Estimates for ideal, clean interfaces

Pm-3m HoRh(110) on Pnnm PtGe2(110) by ML-r²SCAN+rVV10 => work of separation 2.7 J/m²
anti-K2NiF4-type Ca4Bi2O(001) on top of cubic SiC2N4(100) by ML-r²SCAN+rVV10 => work of separation 0.8 J/m²
Al(111) on a LaGaO3(010) substrate by ML-r²SCAN+rVV10 (remark: this method failed a lab check: a work of adhesion's change between two substrates) => work of separation 2.3 J/m²
Fm-3m Rh(111) on P4/nmm NdOCl(001) by ML-r²SCAN+rVV10 (remark: this method failed a lab check: work of separation) => work of separation 0.6 J/m²
AlB2-type YbSi2(11-20) on top of monoclinic As2Te3(001) by ML-r²SCAN+rVV10 (remark: this method failed a lab check: work of separation) => work of separation 0.7 J/m²
P63/mcm Y5Ge3(0001) on Fm-3m Al(100) by ML-r²SCAN+rVV10 => work of separation 2.2 J/m²
orthorhombic Nb2C(100) on top of cubic SrO(100) by ML-r²SCAN+rVV10 (remark: this method failed a lab check: work of separation) => work of separation 1.3 J/m²
Pca21 HfO2(210) on P63/mmc K3P(10-10) by ML-r²SCAN+rVV10 => work of separation 1.1 J/m²
cubic ScPt(110) on top of orthorhombic BaAg2(112) by ML-r²SCAN+rVV10 => work of separation 1.6 J/m²
C11b TaNi2(112) on top of cubic TiW(100) [bcc (100)] by ML-r²SCAN+rVV10 => work of separation 5.4 J/m²
cubic YbHg(100) on top of CaF2-type NiSi2(110) by ML-r²SCAN+rVV10 => work of separation 2.7 J/m²
Rh(111) on a B-terminated VB2(0001) substrate by ML-r²SCAN+rVV10 (remark: this method has passed no lab check, and failed one on pairs that react) => work of separation 5 J/m²
Na(110) on a Si-terminated Mo5Si3(110) substrate by ML-r²SCAN+rVV10 (remark: this method has passed no lab check, and failed one on pairs that react) => work of separation 1.3 J/m²
cubic YMg(111) on top of cubic ScB12(111) by ML-r²SCAN+rVV10 => work of separation 4.6 J/m²
hexagonal ZrB2(10-11) on top of cubic SiC2N4(100) by ML-r²SCAN+rVV10 (remark: this method failed a lab check: work of separation) => work of separation 1.9 J/m²
Fd-3m ScNi2(111) on Pm-3m ZrRu(111) by ML-r²SCAN+rVV10 => work of separation 5.2 J/m²
zinc-blende AgI(110) on top of γ-Mg2GeO4(110) by ML-r²SCAN+rVV10 => work of separation 0.6 J/m²
Co2Si-type Ni2Ge(100) on top of cubic Laves phase MgCu2(110) by ML-r²SCAN+rVV10 => work of separation 2.8 J/m²
orthorhombic NiGe(101) on top of CsCl-type TiRe(110) by ML-r²SCAN+rVV10 => work of separation 4.3 J/m²
Sr(001) on a rutile-type SiO2(110) substrate by ML-r²SCAN+rVV10 (remark: this method failed a lab check: a work of adhesion's change between two substrates) => work of separation 1.3 J/m²
hexagonal WC(11-20) on top of rhombohedral Fe2O3(01-12) by ML-r²SCAN+rVV10 (remark: this method failed a lab check: work of separation) => work of separation 3.3 J/m²
P4/nmm InBi(102) on Pbca HfO2(011) by ML-r²SCAN+rVV10 (remark: this method failed a lab check: work of separation) => work of separation 0.7 J/m²
hexagonal Tm(0001) on top of hexagonal Nb2AlC(0001) by ML-r²SCAN+rVV10 => work of separation 3.6 J/m²
F-43m InAs(110) on Fm-3m KI(110) by ML-r²SCAN+rVV10 => work of separation 0.2 J/m²
Cu(111) on a tetragonal zirconia-type ZrO2(001) substrate by ML-r²SCAN+rVV10 (remark: this method failed a lab check: a work of adhesion's change between two substrates) => work of separation 0.9 J/m²